Machine-learning estimates for materials that may not exist (not first-principles results).

We ran ML-r2SCAN on Re in Cu at 450 K and found that its grain boundary segregation free energy is -0.3 eV.

When SrRhPAl5 (Imm2, no. 44) is calculated with ML-r2SCAN, the ωp is 4.0 eV.